Estimates, from a fitted model

Each compound, then its ML-estimated bulk modulus [GPa]
Zr$_{1.82}$Ni$_2$Sn$_{1.18}$ | 146
Ca$_{0.8}$Zn$_{1.2}$CO$_4$ | 90
K$_3$WN$_{10}$ | 19.6
SnSiS | 50.0
Ti$_6$Fe$_{16}$Ge$_7$ | 172
MgOs$_2$ | 222
Al2(CoSi)3 | 172
BaIrO$_6$Os | 97